ML estimates for real and hypothetical materials

formula, space group, case, method, remark, ionization potential (IP) [eV]
La3AsN2, Pmmn, (111) surface, ML-r²SCAN, -, 2.7
PdBi4Ni3Tb4, "F-43m, no. 216", (331) face, ML-r²SCAN, 4f levels left out, 3.8
GeSF2, Amm2, (010) surface, ML-r2SCAN+rVV10, -, 8.0
IrPdS3, "C2/m, no. 12", (13-1) face, ML-r2SCAN+rVV10, -, 5.6
TlLiCs2Cl6, "Fm-3m, no. 225", (331) face, ML-r2SCAN+rVV10, -, 7.2
W2FeLi7O14, "P212121, no. 19", (001) face, ML-r²SCAN, -, 5.9
ScSbO4, "Pbcn, no. 60", (100) face, ML-r²SCAN, -, 7.4
Ti2BaO5, "C2, no. 5", (10-1) face, ML-r²SCAN, -, 5.7
ZnAg2SiS2Se2, "C2, no. 5", (100) face, ML-r²SCAN, -, 5.3
CaFr4I6, "R-3c, no. 167", (11-20) face, ML-r2SCAN+rVV10, -, 5.5
AlNa3Ra3SiN6, "P4/mmm, no. 123", (111) face, ML-r²SCAN, -, 2.0
Ga3ScN4, "Pmn21, no. 31", (010) face, ML-r²SCAN, -, 5.3
TlAl7O12, "R-3, no. 148", (0001) face, ML-r²SCAN, -, 6.5
CaAg2GeSe4, I-42m, (101) surface, ML-r2SCAN+D4, -, 5.1
CoZrLaN2O10, "P21/c, no. 14", (10-1) face, ML-r²SCAN, -, 7.0
RbMg4AsP2, P4/mmm, (103) surface, ML-r2SCAN+rVV10, -, 3.9
Na2CsP11, "R32, no. 155", (10-10) face, ML-r2SCAN+rVV10, -, 4.4
In5CsTe8, "P2, no. 3", (001) face, ML-r²SCAN, -, 3.2
C12H17N3O2, "P-1, no. 2", (1-11) face, ML-r²SCAN, -, 5.4
EuCl2, "Pnma, no. 62", (001) face, ML-r2SCAN+rVV10, -, 3.0
CdZr2O5, Cmcm, (110) surface, ML-r²SCAN, -, 6.5
pyrite-type SnN2, -, (110) face, ML-r2SCAN+rVV10, -, 4.8
FeAuGeO5, "C2/c, no. 15", (100) face, ML-r²SCAN, -, 6.7
In2CsAsSe2, "P-4m2, no. 115", (100) face, ML-r2SCAN+rVV10, -, 4.9
Al3ScTe6, "P2/m, no. 10", (001) face, ML-r2SCAN+rVV10, -, 5.4
Au2YMg2O4Br, "P-3m1, no. 164", (01-12) face, ML-r²SCAN, -, 5.0
Mo3InF12, "R-3, no. 148", (0001) face, ML-r²SCAN, -, 5.4
Cu2MnSr2Se3O12, "C2/c, no. 15", (110) face, ML-r²SCAN, -, 5.0
Na2KAs, "Fm-3m, no. 225", (111) face, ML-r2SCAN+rVV10, -, 2.0
KNiAsO4, R-3, (0001) surface, ML-r2SCAN+U, -, 4.7
HfGeBr4Cl2, "Cm, no. 8", (010) face, ML-r²SCAN, -, 7.1
SrP2O6, "P21/c, no. 14", (001) face, ML-r²SCAN, -, 7.8